A machine-learned model estimated all of the following values to approximate the stated functional; they are not calculations or measurements. Some random noise has been added.

This section concerns a single P atom replacing O and substitutional Bi on the O site in adjacent positions in the Al2O3 (R-3c) lattice, whose neutral-pair binding energy in ML-HSE06 is 2.63 eV.
In ML-HSE06, the pairing energy (isolated neutral defects minus neutral pair, positive if bound) associated with the nearest-neighbour configuration of Co on the Al sublattice and Ru at an interstitial site in α-Al2O3 is 2.0 eV.
We report the ML-HSE06 binding energy (energy released when two neutral defects form a neutral pair) for an extra Cu atom on the monolayer as a nearest neighbour of an extra Pd atom on the monolayer in monolayer WS2 as 1.2 eV.
For a system consisting of one Be atom in place of a host Sc atom and Br on the O sublattice in adjacent positions in the bixbyite Sc2O3 lattice (remark: all defects neutral), the ML-HSE06 defect-pair binding energy is 5.7 eV.
Using ML-HSE06, we find that the neutral binding energy (referenced to the two isolated neutral defects, positive if pairing is favoured) for the 1NN complex of an interstitial W atom with an interstitial Al atom in In0.5Ga0.5As, with In and Ga in alternate (001) planes (the real alloy is mostly random) is 1.40 eV.
We consider an extra Fe atom between lattice sites and one Cu atom in an interstitial position on neighbouring sites in ZnSe, for which the ML-HSE06 binding energy (cost of moving the two defects far apart, all species neutral) is 0.65 eV.
For a defect pair in α-Al2O3 with S at a site normally held by O next to La at a site normally held by Al, the ML-HSE06 association energy (energy released on pairing, with all species neutral) is 0.58 eV.
The ML-HSE06 binding energy (neutral pair relative to its separate neutral parts, positive if bound) for the Si-on-O substitution in the first coordination shell of the P_O substitutional defect in polar orthorhombic HfO2 is 0.9 eV.
The ML-HSE06 number for the pair binding energy of W occupying one Hf site in the first coordination shell of C substituting for Hf in HfO2 (Pca21) (remark: all defects neutral) is 1.2 eV.
Question: For Si at a site normally held by O directly beside P at a site normally held by O in quartz-type GeO2, what is the binding energy (neutral pair relative to its separate neutral parts, positive if bound) in ML-HSE06? Answer: 2.07 eV.
Checked the ML-HSE06 binding energy for a single C interstitial and Mg substituting for Cd side by side in CdTe (remark: all defects neutral) and got 0.64 eV.
The ML-HSE06 neutral-state binding energy for the nearest-neighbour pair of one vanadium atom in an interstitial position and a single Te atom replacing As in zinc-blende AlAs is 0.5 eV.
With exchange and correlation described by ML-HSE06, the defect-pair binding energy for the Sc_Mo substitutional defect immediately neighbouring the S monovacancy in monolayer MoS2 (remark: all defects neutral) is 2.0 eV.
The pair binding energy (energy of the isolated neutral defects minus that of the neutral pair) for the nearest-neighbour pair of Bi on the O sublattice and the F interstitial in monoclinic HfO2, according to ML-HSE06, is 2.2 eV.
Note that the ML-HSE06 pair binding energy (neutral charge states, negative if unbound) for interstitial Ag next to interstitial F in Cu2O is about 1.8 eV.
